ML-GW (G0W0 from r2SCAN) predicts that SrSiF<sub>6</sub>·2H<sub>2</sub>O [C2/m, #12] has an estimated E<sub>g</sub> of 11.1 eV. ML-HSE06 hybrid DFT gives Cs<sub>3</sub>RbNa<sub>2</sub>Li<sub>6</sub>Br<sub>12</sub> [Immm, #71] an estimated E<sub>g</sub> of 5.5 eV. ML-HSE06 hybrid DFT gives Rb<sub>18</sub>Hf<sub>2</sub>Ti<sub>2</sub>O<sub>17</sub> [C2/c, #15] an estimated E<sub>g</sub> of 3.3 eV. ML-DD-r2SCANH with spin-orbit coupling gives Ca<sub>2</sub>Mg<sub>2</sub>Sn<sub>5</sub>O<sub>11</sub> [P4<sub>2</sub>nm, #102] an estimated E<sub>g</sub> of 2.9 eV. ML-HSE06 hybrid DFT gives Lu<sub>2</sub>O<sub>2</sub>Te [Pnma, #62] an estimated E<sub>g</sub> of 2.0 eV. ML-HSE06 hybrid DFT predicts that PbFe(ScO3)2 [R-3] has an estimated E<sub>g</sub> of 1.5 eV. ML-HSE06 hybrid DFT gives K<sub>3</sub>NaHg<sub>2</sub>F<sub>9</sub> [P-3m1, #164] an estimated E<sub>g</sub> of 0.0 eV. ML-HSE06 hybrid DFT gives La<sub>4</sub>Bi<sub>3</sub>P<sub>2</sub>IrF<sub>14</sub> [R-3m, #166] an estimated E<sub>g</sub> of 1.2 eV. ML-HSE06 hybrid DFT predicts that PdSeBr2 [P-1] has an estimated E<sub>g</sub> of 1.7 eV. ML-HSE06 hybrid DFT predicts that NaB5O2N4 [P-4m2] has an estimated E<sub>g</sub> of 5.8 eV. ML-HSE06 hybrid DFT gives Na<sub>2</sub>Ag<sub>5</sub>CuO<sub>8</sub> [P-6m2, #187] an estimated E<sub>g</sub> of 0.0 eV. ML-HSE06 hybrid DFT predicts that Y<sub>2</sub>NbCo<sub>2</sub> [C2/m, #12] has an estimated E<sub>g</sub> of 0.0 eV. ML-HSE06 hybrid DFT predicts that ScPuO3 [P-43m] has an estimated E<sub>g</sub> of 2.5 eV. ML-GW (G0W0 from HSE06) predicts that Br2HgSiPt2Se2 [C2] has an estimated E<sub>g</sub> of 1.9 eV. ML-HSE06 hybrid DFT gives LaNdCu2O2S2 [P4mm] (remark: 4f levels left out) an estimated E<sub>g</sub> of 2.8 eV. ML-HSE06 hybrid DFT gives Rb<sub>2</sub>PdTeS [Imm2, #44] an estimated E<sub>g</sub> of 1.7 eV. ML-HSE06 hybrid DFT predicts that BaZr(BO<sub>3</sub>)<sub>2</sub> (barium zirconium borate) [P2<sub>1</sub>/m, #11] has an estimated E<sub>g</sub> of 5.9 eV. ML-HSE06 hybrid DFT gives MgCd<sub>2</sub>S<sub>3</sub> [P2<sub>1</sub>, #4] an estimated E<sub>g</sub> of 3.0 eV. ML-HSE06 hybrid DFT gives C<sub>8</sub>H<sub>10</sub>CuN<sub>4</sub>O<sub>6</sub> [P-1, #2] an estimated E<sub>g</sub> of 3.9 eV. ML-HSE06 hybrid DFT predicts that La6W3Se3O25 [I4122] has an estimated E<sub>g</sub> of 4.4 eV. ML-HSE06 hybrid DFT gives Ge<sub>17</sub>Se<sub>2</sub> [P2<sub>1</sub>/m, #11] an estimated E<sub>g</sub> of 0.5 eV. ML-HSE06 with spin-orbit coupling predicts that Ba<sub>3</sub>Na<sub>3</sub>Ti<sub>10</sub>Ga<sub>4</sub>Te<sub>7</sub> [Pm, #6] has an estimated E<sub>g</sub> of 0.0 eV. ML-HSE06 hybrid DFT gives SnAc3O3(O2)3 [P-1] an estimated E<sub>g</sub> of 2.1 eV. ML-HSE06 hybrid DFT predicts that CoAsP [Pbca, #61] has an estimated E<sub>g</sub> of 0.8 eV. ML-HSE06 hybrid DFT predicts that LaI4 [P-1] has an estimated E<sub>g</sub> of 2.4 eV. ML-HSE06 hybrid DFT predicts that Ca2Y2Sc9ZnN10 [Pmmn] has an estimated E<sub>g</sub> of 0.0 eV. ML-HSE06 hybrid DFT predicts that Zn4Al2Se7 [C2] has an estimated E<sub>g</sub> of 2.8 eV. ML-HSE06 hybrid DFT predicts that CeMgN<sub>2</sub> [R-3m, #166] has an estimated E<sub>g</sub> of 2.4 eV. an ML model of an optimally tuned hybrid predicts that (SP<sub>8</sub>N<sub>5</sub>)(S<sub>4</sub>N<sub>5</sub>) [P2<sub>1</sub>, #4] has an estimated E<sub>g</sub> of 4.8 eV. ML-HSE06 hybrid DFT gives Cs<sub>4</sub>TlGaS<sub>4</sub> [P4<sub>2</sub>/mnm, #136] an estimated E<sub>g</sub> of 3.1 eV. ML-HSE06 hybrid DFT gives Na<sub>2</sub>La<sub>2</sub>MnO<sub>6</sub> [C2/m, #12] an estimated E<sub>g</sub> of 3.7 eV. ML-evGW0 predicts that Li<sub>3</sub>Sb<sub>2</sub>AsS<sub>6</sub>O<sub>3</sub> [R-3, #148] has an estimated E<sub>g</sub> of 3.6 eV.